Q: What does ML-r2SCAN meta-GGA give for the (0 1 0) surface of Co2Se (Pnnm)?
A: The work function is 4.69 eV.